Estimates, from a fitted model

For each compound: ML-estimated bulk modulus B [GPa]; ML-estimated indentation hardness [HV]
NaIn<sub>9</sub>Fe<sub>2</sub>Si<sub>4</sub>O<sub>24</sub> is 150 779
Sr<sub>4</sub>In<sub>3</sub>Si<sub>10</sub>N<sub>19</sub> is 150 1360
MgP<sub>2</sub>Sn is 63 493
CuSn<sub>2</sub>As<sub>3</sub> is 63 370
In6Sn2Rh is 62 176
P<sub>2</sub>NiSn is 100 615
Cr<sub>0.9</sub>Mn<sub>0.1</sub> is 160 817
Al<sub>2</sub>O<sub>7</sub>SrYb<sub>2</sub> is 170 1347
Er<sub>3</sub>Mg<sub>6</sub>Pt is 56 285
Yb<sub>5</sub>Re<sub>2</sub>O<sub>12</sub> is 170 928
SiH2SeO4 [Pnma] is 39 416
GaClO is 32 323
Tb<sub>3</sub>Y<sub>2</sub>Ag<sub>5</sub>Sn<sub>5</sub> is 73 295
Al<sub>1.9</sub>Co<sub>1.1</sub>O<sub>4</sub> is 220 1581
GdSc<sub>2</sub>Br<sub>0.39</sub>Cl<sub>0.61</sub>O<sub>4</sub> is 110 623
SnFe<sub>2</sub>C is 130 539
S<sub>7</sub>Ge [Fm-3m] is 11 99
Al<sub>0.96</sub>Ga<sub>0.04</sub>H<sub>3</sub> [R-3c] is 39 524